{"formula": "non-crystalline Ge–Te–Se (63 at.% Ge, 16 at.% Te and 21 at.% Se)", "xc": "ML-r2SCAN+rVV10", "remark": "a learned potential made the glass", "modulus of elasticity in tension [GPa]": 42.2}
{"formula": "non-crystalline Si-Sr-Ti-O-N (cation ratio Si:Sr:Ti = 82:13:5, N/(N+O) = 0.63)", "xc": "ML-r2SCAN+rVV10", "remark": "a learned potential made the glass", "modulus of elasticity in tension [GPa]": 148}
{"formula": "amorphous K35Sb12Te46S7", "xc": "ML-r2SCAN+rVV10", "remark": "a learned potential made the glass", "modulus of elasticity in tension [GPa]": 19.5}
{"formula": "non-crystalline ZrSiTaYOx (Zr:Si:Ta:Y = 72:11:10:7)", "xc": "ML-r2SCAN+rVV10", "remark": "a learned potential made the glass", "modulus of elasticity in tension [GPa]": 125}
{"formula": "non-crystalline calcium hafnium oxide (Hf/(Ca+Hf) = 0.21)", "xc": "ML-r2SCAN+rVV10", "remark": "a learned potential made the glass", "modulus of elasticity in tension [GPa]": 81}
{"formula": "a-Nb–Si (96 at.% Nb and 4 at.% Si, ρ = 2.207 g/cm³)", "xc": "ML-r2SCAN+rVV10", "remark": "a learned potential made the glass", "modulus of elasticity in tension [GPa]": 114}
{"formula": "amorphous Mo33Zr28Sr21Al18 oxynitride with 44% N", "xc": "ML-r2SCAN+rVV10", "remark": "a learned potential made the glass", "modulus of elasticity in tension [GPa]": 103}
{"formula": "non-crystalline Si-Al-O-N (cation ratio Si:Al = 67:33, N/(N+O) = 0.13)", "xc": "ML-r2SCAN+rVV10", "remark": "a learned potential made the glass", "modulus of elasticity in tension [GPa]": 103}
{"formula": "amorphous B78P22 oxide", "xc": "ML-r2SCAN+rVV10", "remark": "a learned potential made the glass", "modulus of elasticity in tension [GPa]": 39.8}
{"formula": "amorphous Si65Zr28B7 oxide", "xc": "ML-r2SCAN+rVV10", "remark": "a learned potential made the glass", "modulus of elasticity in tension [GPa]": 67}
{"formula": "non-crystalline Ge–As–Sb–S (23 at.% Ge, 13 at.% As, 24 at.% Sb and 40 at.% S)", "xc": "ML-r2SCAN+rVV10", "remark": "a learned potential made the glass", "modulus of elasticity in tension [GPa]": 27.9}
{"formula": "non-crystalline boron magnesium silicon oxide (Mg/(B+Mg+Si) = 0.09, Si/(B+Mg+Si) = 0.03)", "xc": "ML-r2SCAN+rVV10", "remark": "a learned potential made the glass", "modulus of elasticity in tension [GPa]": 38.8}
{"formula": "non-crystalline C:H (36 at.% H, ρ = 1.626 g/cm³)", "xc": "ML-r2SCAN+rVV10", "remark": "a learned potential made the glass", "modulus of elasticity in tension [GPa]": 83}
{"formula": "non-crystalline silicon aluminum oxide (Al/(Si+Al) = 0.24)", "xc": "ML-r2SCAN+rVV10", "remark": "a learned potential made the glass", "modulus of elasticity in tension [GPa]": 74}
{"formula": "non-crystalline Hf-Al-Zr-O-N (cation ratio Hf:Al:Zr = 73:14:13, N/(N+O) = 0.48)", "xc": "ML-r2SCAN+rVV10", "remark": "a learned potential made the glass", "modulus of elasticity in tension [GPa]": 164}
{"formula": "amorphous Ta71Na17La12 oxide", "xc": "ML-r2SCAN+rVV10", "remark": "a learned potential made the glass", "modulus of elasticity in tension [GPa]": 79}
{"formula": "non-crystalline Si–N–O–H (51 at.% Si, 8 at.% N, 6 at.% O and 35 at.% H, ρ = 1.809 g/cm³)", "xc": "ML-r2SCAN+rVV10", "remark": "a learned potential made the glass", "modulus of elasticity in tension [GPa]": 47.8}
{"formula": "non-crystalline SiMgBOx (Si:Mg:B = 58:23:19)", "xc": "ML-r2SCAN+rVV10", "remark": "a learned potential made the glass", "modulus of elasticity in tension [GPa]": 66}
{"formula": "non-crystalline Zn-Ga-In-O (cation ratio Zn:Ga:In = 46:33:21)", "xc": "ML-r2SCAN+rVV10", "remark": "a learned potential made the glass", "modulus of elasticity in tension [GPa]": 99}
{"formula": "non-crystalline Mg–H (55 at.% Mg and 45 at.% H, ρ = 2.042 g/cm³)", "xc": "ML-r2SCAN+rVV10", "remark": "a learned potential made the glass", "modulus of elasticity in tension [GPa]": 61}
{"formula": "a-Cu–Co (79 at.% Cu and 21 at.% Co)", "xc": "ML-r2SCAN", "remark": "a learned potential made the glass; the modulus is about 15% above a fully relaxed glass's", "modulus of elasticity in tension [GPa]": 98}
{"formula": "non-crystalline Al–Te (14 at.% Al and 86 at.% Te)", "xc": "ML-r2SCAN+rVV10", "remark": "a learned potential made the glass", "modulus of elasticity in tension [GPa]": 20.5}
{"formula": "amorphous Ga72C28 at 2.157 g/cm³", "xc": "ML-r2SCAN+rVV10", "remark": "a learned potential made the glass", "modulus of elasticity in tension [GPa]": 112}
{"formula": "non-crystalline In–Ge–Te (12 at.% In, 5 at.% Ge and 83 at.% Te)", "xc": "ML-r2SCAN+rVV10", "remark": "a learned potential made the glass", "modulus of elasticity in tension [GPa]": 21.0}
{"formula": "non-crystalline Nb–Ge–Se–S (24 at.% Nb, 41 at.% Ge, 19 at.% Se and 16 at.% S)", "xc": "ML-r2SCAN+rVV10", "remark": "a learned potential made the glass", "modulus of elasticity in tension [GPa]": 63}
{"formula": "non-crystalline SiCN (atomic ratio Si:C:N = 14:72:14, ρ = 3.260 g/cm³)", "xc": "ML-r2SCAN+rVV10", "remark": "a learned potential made the glass", "modulus of elasticity in tension [GPa]": 514}
{"formula": "non-crystalline La-Sc-O-N (cation ratio La:Sc = 54:46, N/(N+O) = 0.47)", "xc": "ML-r2SCAN+rVV10", "remark": "a learned potential made the glass", "modulus of elasticity in tension [GPa]": 90}
{"formula": "non-crystalline HfAlNbOx (Hf:Al:Nb = 55:24:21)", "xc": "ML-r2SCAN+rVV10", "remark": "a learned potential made the glass", "modulus of elasticity in tension [GPa]": 136}
{"formula": "non-crystalline Nb–H (44 at.% Nb and 56 at.% H, ρ = 1.629 g/cm³)", "xc": "ML-r2SCAN+rVV10", "remark": "a learned potential made the glass", "modulus of elasticity in tension [GPa]": 109}
{"formula": "non-crystalline Ni–C–H (41 at.% Ni, 37 at.% C and 22 at.% H, ρ = 2.004 g/cm³)", "xc": "ML-r2SCAN+rVV10", "remark": "a learned potential made the glass", "modulus of elasticity in tension [GPa]": 125}
{"formula": "amorphous Hf57Mg24Si19 oxide", "xc": "ML-r2SCAN+rVV10", "remark": "a learned potential made the glass", "modulus of elasticity in tension [GPa]": 130}
{"formula": "amorphous Ge41Te47Se12", "xc": "ML-r2SCAN+rVV10", "remark": "a learned potential made the glass", "modulus of elasticity in tension [GPa]": 24.6}